Machine-learning estimates, not calculations

When Si at a site normally held by Sn next to one Be atom in place of a host Sn atom in rutile SnO2 is calculated with estimated HSE06, the binding energy (positive if they attract) (Be_Sn(0) + Si_Sn(0) → Be_Sn–Si_Sn(0)) is 0.86 eV. We ran surrogate HSE06 on a nearest-neighbor pair of a vacant C site and a P_C substitution in 4H-SiC and found that its pair binding energy at total charge +1 is 0.73 eV. When the Cu_i defect and Ca occupying one Ga site side by side in β-Ga2O3 is calculated with estimated HSE06, the binding energy (positive if they attract) (Ca_Ga(-1) + Cu_i(+2) → Ca_Ga–Cu_i(+1)) is 1 eV. When substitutional Ti on the Ga site in the first coordination shell of a single Y atom replacing Ga in wurtzite GaN is calculated with ML-HSE06, the energy released by the reaction Ti_Ga(+1) + Y_Ga(0) → Ti_Ga–Y_Ga(+1) is 0.17 eV. We ran ML-predicted HSE06 on Sn on Ga's site next to Ti on Zn's site in crystalline InGaZnO4, with Ga and Zn ordered in rows and found that its binding energy of the pair in charge state +3 is -0.6 eV. We ran ML-HSE06 on substitutional Cl on the Si site adjacent to the C_i defect in Si-I and found that its energy gain upon Cl_Si(0) + C_i(-1) → Cl_Si–C_i(-1) is 2.83 eV. When Sc at a site normally held by Si adjacent to N on the O sublattice in α-quartz SiO2 is calculated with ML-HSE06, the neutral binding energy is 1.67 eV. We ran ML-estimated HSE06 on the As-on-B substitution directly beside N at an interstitial site in zinc-blende BAs and found that its charge-conserving binding energy for As_B(+2) + N_i(-1) → As_B–N_i(+1) is 1.59 eV.